Estimates, from a fitted model

For each compound: ML-estimated band gap energy [electron volts]; ML-estimated volume modulus [gigapascals]; ML-estimated thermal conductivity [W/m·K]; ML-estimated Young's modulus [GPa]
cubic Lu1 N12 (Fm$\bar{3}$m): 5.00 15.8 2.8 23
Cs2 Hf1 Li2 Te4: 2.36 14.6 0.65 19
SnZr$_{0.19}$Ti$_{0.81}$Se$_3$: 0.69 31.9 0.80 46
Tb$_{0.98}$Ho$_{0.02}$FeO$_3$: 2.06 184 4.6 220
NdFe2BiO6: 1.87 147 2.8 170
SrZr0.92Hf0.08Se3: 1.25 60 0.8 73
Bi2 Cl2 Mo1 O11: 3.45 37.8 1.0 44
Sr2SiS3.9O0.1: 3.79 43.3 1.1 52
KIn$_{0.92}$Sc$_{0.08}$O$_2$: 3.82 97 3.6 120
Ag1 Br2 K1: 3.63 22.8 0.67 23
Ag6 As2 Hg1 S1 Se8: 1.21 37.3 0.18 31
cubic K$_{0.1}$Rb$_{1.9}$S (Fm$\bar{3}$m): 2.63 18.7 1.4 21
Cu2 S7 Sn2 Tb2: 1.45 56 0.9 69
Cs1 Fe1 I3: 2.38 13.4 0.60 16
C1 Cu1 F1 O3 Rb1: 2.99 44.8 2.0 61
Sr2S3: 2.59 47.9 2.0 62